Formula; Symmetry; System; Method; Remark; Result
crystalline Mo3V on amorphous Al2O3 with 2 O/nm² between them; -; -; ML-DFT (r2SCAN); "a learned potential made the glass; this method failed a lab check"; effective work function 4.21 eV
1L InSe/Ag(100); -; -; ML-r2SCAN+rVV10; -; unrelaxed work of separation 0.60 J/m²
PtTe2(0001) [P-3m1]/BeSe(110) [F-43m] interface; -; -; ML-r2SCAN+rVV10 with HSE06 band edges; this method failed a lab check; electron barrier 1.45 eV
Mo3GeB2; I-4m2; -; ML-DFT (r2SCAN); -; formation energy -0.30 eV/atom
AlN2Zr; P4/mmm, #123; -; ML-DFT (r2SCAN); -; plasma frequency 6.74 eV
amorphous Se-Ge-Ga-Te (32 at.% Ge, 16 at.% Ga and 11 at.% Te, balance Se); -; -; ML-DFT (r2SCAN); a learned potential made the glass; static dielectric constant 19.0
In2LiPd8; C2/m, #12; -; ML-DFT (r2SCAN); -; formation energy -0.42 eV/atom
O6RuSrZr; R-3, #148; -; ML-DFT (r2SCAN); -; plasma frequency 0.78 eV
B53LiSc27; P-6m2, #187; -; ML-DFT-PBEsol; -; formation energy -0.82 eV/atom
Co4Mn3Ru2Sn3; Fm-3m, #225; -; ML-DFT (r2SCAN); -; formation energy -0.12 eV/atom
Mg15N16P16Sn16Zn; P2_1/c, #14; -; ML-DFT (r2SCAN); -; formation energy -0.43 eV/atom
AgBiSSe; P6_3mc, #186; -; ML-hybrid DFT (HSE06); -; predicted band gap 1.33 eV
F24P8PuYb; R3m, #160; (21-31) surface plane; ML-r2SCAN+rVV10; -; surface energy 0.11 J/m2
AlCu6Mn3; P4mm, #99; -; ML-DFT (r2SCAN); -; predicted band gap 0.00 eV
Ca3F8Na2; P-1, #2; -; ML-DFT (r2SCAN); -; bulk modulus 54 GPa
junction between In0.9375Ga0.0625As0.5625P0.4375 and In0.1875Ga0.8125P0.25Sb0.75, coherently strained to (001)-oriented GaAs; -; -; ML-HSE06 with spin–orbit coupling; this method failed a lab check; hole barrier from the first layer into the second -0.81 eV